Values estimated by a neural network for real and hypothetical materials (not calculations).

ML-r²SCAN+rVV10 run on Sr₃(PO₄)₂ (P2₁/c) finished: formation energy = -3.20 eV/atom
ML-r²SCAN+rVV10 run on PbTe₂S₆ (C2/m), (201̄)-oriented surface, from the bulk band edges finished: ionization potential = 5.78 eV
ML-r²SCAN+rVV10 run on bilayer Nb3PtSe8 (remark: this method failed a lab check) finished: work of separation = 0.359 J/m²
ML-DD-RSH-CAM run on strontium rhodium tantalum oxide Sr₄RhTaO₈ (Cmmm), missing oxygen atom (remark: further charges may be stable) finished: transition level above valence band (+1/0) = 2.44 eV
an ML model of the study of a defect (r²SCAN, against HSE06's band edges) run on zinc molybdenum oxide Zn₃Mo₂O₉ (P2₁/m), cobalt interstitial (remark: further charges may be stable) finished: defect's formation energy in mid-gap, under the growth that favours it = 1.40 eV
ML-r2SCAN run on cobalt rhodium telluride CoRhTe₄ (P2₁/c) finished: plasma frequency = 1.94 eV
ML-HSE06 run on barium thorium nitride BaThN₂ (P2/m) finished: electronic permittivity = 6.75
ML-r2SCAN run on Cs3AcV2O8 (P-3m1) finished: electron effective mass = 2.16 m_e